Estimates, from a fitted model

For each compound: ML-estimated E_g [eV]; ML-estimated volume modulus [GPa]; ML-estimated shear modulus [GPa]; ML-estimated Debye temperature [K]; ML-estimated thermal conductivity [W m⁻¹ K⁻¹]
Rb9Sb13S24 1.99, 17.5, 9.5, 166, 1.02
NaSbTe3 0.76, 21.8, 8.6, 140, 0.74
Rb3Ni3Te11 0.40, 25.3, 11.7, 148, 6.0
Hf0.05Zr0.95Na2HgSe4 1.93, 36.9, 15.9, 185, 0.63
AgNa2BN2 2.42, 49.8, 20.1, 305, 2.30
Cl0.06Y0.94Cu3Te3 0.42, 53, 23.8, 216, 1.06
BMnNbO6 1.98, 125, 73, 560, 5.3
BeGeP0.4Sb1.6 0.86, 67, 41.3, 334, 10.9
HgCu2SiS3.6Se0.4 1.76, 79, 28.3, 269, 0.84
Nd3AsSe5Br2 [Cc] 1.81, 41.1, 20.3, 202, 0.64
Fe1.3In0.7O3 [C2/m] 1.88, 183, 65, 497, 8.1
ErOF (erbium oxyfluoride) 7.06, 145, 74, 402, 5.3
KZr0.3W1.7O6 3.47, 72, 35.3, 309, 1.81
CoLu3O6 2.62, 173, 77, 393, 3.55
Bi5Ga3Te12 [I-43m] 0.28, 32.1, 16.2, 154, 0.69
Co7P4Cl0.56I1.44O16 3.55, 86, 37.0, 407, 2.57
Hf0.92Zr0.08O2 5.56, 194, 105, 482, 5.4
Y2Ti3SrO10 3.34, 169, 93, 576, 1.72
Zr1.86CuS3.97Ni0.03 1.08, 94, 30.2, 297, 2.10
Na2TiS0.25Se0.75O6 3.53, 59, 34.5, 445, 1.69
ZrTe2.99Re0.01O8 4.01, 33.4, 31.3, 296, 1.60
Hg3CoLuCl5O3 2.61, 44.2, 15.4, 166, 0.79
O3In [P2221] 3.14, 101, 43.1, 371, 5.5
FeAsSe3 0.78, 30.9, 17.0, 202, 3.13
Ga4Cu2O7 2.56, 187, 67, 497, 5.2
NaK2SbCl6 3.21, 16.6, 8.0, 195, 0.58
Ga2AgKSiS6 3.35, 34.0, 17.1, 255, 0.64
LaSr2Al3O8 6.09, 106, 56, 484, 2.01
RbSiAsPd2S9 1.84, 19.6, 11.2, 203, 1.97
Ag4TiSe4 [F-43c] 1.23, 40.7, 13.1, 164, 0.372
Mo0.06W1.94CCl8 1.86, 14.9, 8.5, 156, 2.16
Ga1.99In0.01O3 4.87, 185, 81, 555, 12.0